These calculated values have been blurred a little, so none is exact.

The predicted E_m along [0 0 1] for Al migration by the interstitial mechanism in ZrSiO4 (I41/amd, zircon-type, charge +3), using approximate HSE06, is about 0.4 eV.
The entry for the N(S)-Re(W) associate in 2H-tungsten(IV) sulfide (P63/mmc, no. 194) records the approximate r2SCAN minimum energy found with respect to the nearest pair for charge 0 and defect–defect distance 3.96 Å as about 0.06 eV.
If approximate r2SCAN+rVV10 with HSE06 band edges is used for a MgNb2O6 (100) [Pbcn]/MoS2 (0001) [R3m] stack, the resulting barrier height for electrons going from the substrate to the film is 3.7 eV.
In this work, the barrier height for holes going from the first layer to the second layer for the Si0.15625Ge0.71875Sn0.125/Ge heterojunction, pseudomorphic on Ge(001) at the approximate HSE06 with spin–orbit coupling level is about 0.1 eV.
Turning to a Σ13(320) grain boundary in Mo with S in hole 1 and its roomy atom taken out and S for its tight atom, the approximate r2SCAN segregation energy normalized by the number of defects amounts to -3.0 eV.
Approximate HSE06 predicts the metastable transition level ε(0/-1) measured from the VBM for F on O's site next to N on O's site in ZrSiO4 (I41/amd) to be 5.90 eV.
